Calculated results with some random noise added

At the approximate HSE06 level, beryllium replacing a gallium atom beside beryllium replacing a gallium atom in CuAu-I ordered InGaAs2 (P-4m2) (an ordered alloy) (remark: Be_Ga–Be_Ga(-2) can rearrange into a lower defect) shows a binding energy (positive if they attract) (Be_Ga(-1) + Be_Ga(-1) → Be_Ga–Be_Ga(-2)) of 0.22 eV.
According to approximate HSE06, the Y_Hf-Y_Zr complex in HfZrO4 (Pc) (an ordered alloy) (remark: the host may rearrange around Y_Hf–Y_Zr(+1)) has a transition level above valence band (+1/0) of 1.11 eV.
At the approximate HSE06 level, S on the O site paired with an O atom at an interstitial site in β-Ga2O3 (remark: S_O–O_i(+4) can rearrange into a lower defect; S_O–O_i(+4) may not be converged; S_O–O_i(+2) has rearranged away from the named sites; the host may rearrange around S_O–O_i(+4)) shows a (+4/+2) level measured from the valence band maximum of 0.27 eV.
According to approximate HSE06, Cd on Ga's site next to Fe on Ga's site in α-GaN has an energy of the 0/-1 transition above the valence band top of 0.51 eV.
According to approximate r2SCAN, mobile interstitial Ta in charge state +1 in SiC (F-43m) (3C) (remark: r2SCAN's barrier changed by -0.30 eV from the smaller supercell to the larger, so it may not be converged in the cell's size; In r2SCAN, at the lowest form, the triplet lies only +0.33 eV from the closed shell before it relaxes, and it has a path only in the smaller cell) has a migration barrier (in all three dimensions) of 1.61 eV.
At the approximate HSE06 level, Br interstitial in the -1 charge state in ZnO (P63mc) (wurtzite) shows a diffusion barrier (in all three dimensions) of 1.44 eV.
At the approximate HSE06 level, a vacancy left by a missing O atom and substitutional Si on the Al site side by side in θ-Al2O3 (C2/m) shows a ε(+1/0) above the valence band maximum of 4.84 eV.
According to approximate r2SCAN, the interstitial Pt atom in charge state +2 in bixbyite Y2O3 has a migration barrier (in all three dimensions) of 1.19 eV.
According to approximate r2SCAN, the +2 state of interstitial Mn in cubic BN (unpaired electrons: 1) (remark: If the spin changes on the way, to 3 unpaired electrons, the barrier in r2SCAN could be as low as 2.72 eV; If the spin changes on the way, to 3 unpaired electrons, the barrier in HSE06 could be as low as 2.59 eV) has a diffusion barrier (in all three dimensions) of 3.24 eV.
According to approximate r2SCAN, Pd migration by the interstitial mechanism in BeO (P63mc) (wurtzite, charge 0) has a migration barrier (within the (0 0 1) plane) of 0.47 eV.
At the approximate r2SCAN level, interstitially diffusing Sn [0] in Si (Fd-3m) (diamond-cubic) (remark: In r2SCAN a form with the displaced host atom further from the guest, or the host further rearranged, lies up to 0.1 eV below the lowest compact form) shows a migration energy (in all three dimensions) of 1.54 eV.
According to approximate HSE06, a S_N substitution next to a scandium atom occupying an aluminum site in wurtzite AlN has a binding energy when E_F lies at the conduction band's bottom of 0.64 eV.